Estimated by a model fitted to DFT

monoclinic HfO2 in P21/c, No. 14, K at an interstitial site complexed with a Zr substitutional on Hf / ML-estimated HSE06 (remark: shallow levels aren't counted) / transition level above valence band (0/-1) 5.48 eV
θ-Al2O3, Al-site vacancy complexed with an Y substitutional on Al / ML-predicted HSE06 / binding energy (positive if they attract) (Y_Al(0) + v_Al(0) → Y_Al–v_Al(0)) 0.56 eV
3C-SiC, Mn at an interstitial site complexed with H at an interstitial site / ML-estimated HSE06 / binding energy (positive if they attract) (Fermi level at mid-gap) 0.92 eV